{"compound": "iridium", "space_group": "Fm-3m", "system": "dilute Ta impurity", "method": "ML-r2SCAN", "heat of solution ΔH_sol from the pure element [eV]": -2.35}
{"compound": "4H-SiC/a-Zr₀.₉Sr₀.₁Se₁.₉ interface", "method": "ML-r2SCAN with hybrid band edges", "remark": "a learned potential made the glass; this method failed a lab check", "CBO (Zr₀.₉Sr₀.₁Se₁.₉ relative to 4H-SiC) [eV]": 0.14}
{"compound": "KZnPF₆", "space_group": "P3", "method": "ML-r2SCAN+U", "effective mass of electrons [m_0]": 1.47}
{"compound": "Ga₂V₃O₈", "space_group": "R-3m", "system": "La-on-Ga substitution (La(Ga)), in the growth that favours it most", "method": "ML-r2SCAN+rVV10 with HSE06 band edges", "remark": "further charges may be stable", "formation energy for EF in the middle of the band gap [eV]": 2.18}
{"compound": "La₂SeS₂O₁₂", "space_group": "C2/c", "method": "ML-r2SCAN", "hole effective mass [m_0]": 10.3}
{"compound": "Bi₁₄As₈Se₉S₆", "space_group": "P-3m1", "method": "ML-r2SCAN", "estimated energy band gap [eV]": 0.10}
{"compound": "TcAg₂Zn", "space_group": "Fm-3m", "method": "ML-r2SCAN", "bulk modulus B0 [GPa]": 142}
{"compound": "TiRu/3C-SiC (110)", "method": "ML-r2SCAN with HSE06 band edges", "remark": "this method failed a lab check", "ΦBn [eV]": 0.43}